Predictions of a model fitted to DFT for possibly hypothetical materials:

With ML-r²SCAN+U+rVV10, we obtain for PoV$_2$O$_7$ [Pa$\bar{3}$, cubic] a calculated density of 4.2 g/cm^3.
Calculations on R3m GeTe(11$\bar{2}$0) covered by P$\bar{3}$m1 La$_2$O$_3$(01$\bar{1}$1) with ML-r²SCAN+rVV10 yield an interfacial dipole energy of -1.5 eV.
With ML-r2SCAN, we obtain for Sc$_2$MgO$_4$ [P4$_1$22, tetragonal] a ⟨ħω_LO⟩ of 85 meV.
With ML-r²SCAN+rVV10, we obtain for SnGa$_4$Sb$_2$O [I$\bar{4}$2m, tetragonal] a F$_{vib}$ including zero-point energy at 298 K of -30 meV/atom.
Calculations on RaTlF [Cmcm] with ML-HSE06 yield a predicted band gap with SOC of 0.0 eV.
Calculations on Y2NiHfO6 [P21/c] with ML-r²SCAN+U yield a spacing between the uppermost valence band and the next one of like spin of 0.00 eV.
Calculations on Y2Ir3PdGe4 [P-4m2] with ML-r2SCAN yield a SOC-corrected formation energy of -0.8 eV/atom.
With ML-HSE06, we obtain for CuNa$_5$Te$_3$ [P2$_1$/c, monoclinic] a predicted E$_g$^dir of 2.1 eV.
With ML-r2SCAN, we obtain for LiGdS$_2$O$_8$ [P2$_1$/m, monoclinic] a spacing between the uppermost valence band and the next one of like spin of 0.00 eV.
Calculations on N$_3$Nb$_3$Ru$_{10}$Ge$_4$ [Amm2, orthorhombic] with ML-r2SCAN yield an electronic DOS at the Fermi energy of 0.39 per eV per atom.
With ML-r2SCAN, we obtain for La2SrSnO6 [P21/c] a magnetic moment of 0.00 μ_B/atom.
Calculations on ZnO$_6$F$_2$ [P$\bar{1}$, triclinic] with ML-r²SCAN+rVV10 shifted to the HSE06 gap yield a Δn(λ → ∞) of 0.4.